CuAl3Sb2Te2 (P-4m2) by ML-r²SCAN+rVV10 (remark: without LO-TO splitting) -> maximum zone-center phonon frequency (no LO-TO splitting) 350 cm-1
AlAs1−xPx (x = 0.0625)/ZnSe1−xTex (x = 0.3125) grown on GaP(110) by ML-HSE06 with spin–orbit coupling (remark: this method failed a lab check) -> ΔE_c (ZnSe0.6875Te0.3125 relative to AlAs0.9375P0.0625) 0.28 eV
TiSi–F-terminated diamond (111) interface by ML-r2SCAN meta-GGA -> interface energy -3.94 J/m²
AlTiO4 (F-43m), (110) face by ML-r2SCAN meta-GGA -> valence band maximum below the vacuum level 7.61 eV
NiSi–GaN (000-1) interface by ML-r²SCAN with HSE06 band edges (remark: this method failed a lab check) -> Φ_Bn 0.25 eV
a-SiO2/radium oxide/a-HfO2 heterostructure by ML-r2SCAN meta-GGA (remark: a learned potential made the glass; this method failed a lab check; the HfO2 is largely crystalline) -> ΔV_th -1.120 V
Ra2Si3O8 (P2_1), (102) face by ML-r2SCAN meta-GGA -> valence band maximum below the vacuum level 4.41 eV
1L MoSSe (Se side down) contacted by VSe2 by ML-r²SCAN+rVV10 with HSE06 band edges (remark: this method failed a lab check) -> Φ_Bn 1.45 eV